Surrogate-model predictions

Calculations on a defect pair of Sn at the Al position and Be at the Al position in AlN with ML-estimated HSE yield a binding energy (positive if they attract) (Fermi level at the conduction band's bottom) of -0.17 eV.
Calculations on a defect pair of a C-on-Si antisite and Au at the Si position in β-CSi with surrogate HSE yield a binding energy (positive if they attract) (Fermi level at the valence band's top) of 0.5 eV.
With ML-estimated HSE, we obtain for Cd on Al's site next to interstitial Cu in zinc-blende AlAs in F-43m a binding energy (positive if they attract) (Cd_Al(-1) + Cu_i(+1) → Cd_Al–Cu_i(0)) of 0.56 eV.
With ML-predicted HSE, we obtain for a defect pair of Mn in an interstitial position and Li in an interstitial position in BN in No. 216 a binding energy (positive if they attract) (Li_i(+1) + Mn_i(+1) → Li_i–Mn_i(+2)) of 0 eV.
Calculations on a defect pair of Ge at the Ga position and Ca at the Ga position in GaN with estimated HSE yield a binding energy (positive if they attract) (between neutral defects) of 3.27 eV.
With estimated HSE, we obtain for a defect pair of I at the O position and Ba at the Si position in alpha-quartz O2Si a binding energy (positive if they attract) (between neutral defects) of 6.93 eV.
Calculations on a defect pair of Be in an interstitial position and P at the O position in monoclinic Ga2O3 with surrogate HSE yield a binding energy (positive if they attract) (between neutral defects) of 2.65 eV.
With ML-HSE, we obtain for Cd on Hf's site next to Lu on Hf's site in monoclinic HfO2 in P21/c a binding energy (positive if they attract) (Cd_Hf(0) + Lu_Hf(-1) → Cd_Hf–Lu_Hf(-1)) of 0.48 eV.
With surrogate HSE, we obtain for a defect pair of N in an interstitial position and C at the O position in monoclinic O2Zr in No. 14 a binding energy (positive if they attract) (Fermi level at mid-gap) of 3.66 eV.
Calculations on a defect pair of Ni in an interstitial position and P at the Ga position in AsGa with ML-estimated HSE yield a binding energy (positive if they attract) (P_Ga(0) + Ni_i(0) → P_Ga–Ni_i(0)) of 0.54 eV.
With ML-predicted HSE, we obtain for a defect pair of Na in an interstitial position and Cl at the O position in MgO a binding energy (positive if they attract) (between neutral defects) of -0.07 eV.
With ML-estimated HSE, we obtain for a defect pair of O at the N position and K at the Si position in beta-N4Si3 a binding energy (positive if they attract) (between neutral defects) of 5.61 eV.
Calculations on Te on Sb's site next to interstitial vanadium (V, which isn't a vacancy) in zinc-blende GaSb in F-43m with surrogate HSE yield a binding energy (positive if they attract) (Te_Sb(+1) + vanadium_i(+1) → Te_Sb–vanadium_i(+2)) of -0.1 eV.
With ML-predicted HSE, we obtain for a defect pair of Cr in an interstitial position and Cr in an interstitial position in C-type O3Sc2 a binding energy (positive if they attract) (Cr_i(-1) + Cr_i(-1) → Cr_i–Cr_i(-2)) of 0.75 eV.
With ML-estimated HSE, we obtain for Zn on Ga's site next to Zn on Ga's site in zinc-blende GaP in F-43m a binding energy (positive if they attract) (between neutral defects) of 0.04 eV.
With ML-estimated HSE, we obtain for Ag on Si's site next to Pt on Si's site in diamond cubic Si in Fd-3m a binding energy (positive if they attract) (Ag_Si(0) + Pt_Si(+1) → Ag_Si–Pt_Si(+1)) of 1.46 eV.
Calculations on a defect pair of Te at the O position and Ge at the Be position in α-BeO with ML-predicted HSE yield a binding energy (positive if they attract) (Fermi level at mid-gap) of 0.93 eV.
With ML-estimated HSE, we obtain for interstitial Cr next to interstitial N in theta-Al2O3 in C2/m a binding energy (positive if they attract) (Cr_i(+2) + N_i(0) → Cr_i–N_i(+2)) of 1.3 eV.
With ML-estimated HSE, we obtain for a defect pair of H in an interstitial position and Lu at the Ga position in GaInO4Zn in No. 10 (ordered mixed crystal) a binding energy (positive if they attract) (Fermi level at mid-gap) of 0.22 eV.
With estimated HSE, we obtain for a defect pair of Cl at the Te position and As at the Zn position in TeZn a binding energy (positive if they attract) (Fermi level at mid-gap) of 1.08 eV.
With ML-HSE, we obtain for a defect pair of Y at the Hf position and Be at the Zr position in ordered Hf0.5Zr0.5O2 in No. 7 (ordered mixed crystal) a binding energy (positive if they attract) (Be_Zr(+1) + Y_Hf(0) → Be_Zr–Y_Hf(+1)) of 1.41 eV.
Calculations on Sb on Zn's site next to Si on Zn's site in wurtzite ZnO in P63mc with ML-estimated HSE yield a binding energy (positive if they attract) (Sb_Zn(+1) + Si_Zn(+2) + e⁻ → Sb_Zn–Si_Zn(+2)) of -0.35 eV.
Calculations on a defect pair of Zn at a substitutional site and Pd at a substitutional site in Ge with ML-HSE yield a binding energy (positive if they attract) (Pd_Ge(+1) + Zn_Ge(-2) → Pd_Ge–Zn_Ge(-1)) of 0.9 eV.
Calculations on a defect pair of Sn at the Si position and As at the Si position in N2OSi2 in No. 36 with ML-estimated HSE yield a binding energy (positive if they attract) (As_Si(-1) + Sn_Si(-2) → As_Si–Sn_Si(-3)) of -0.62 eV.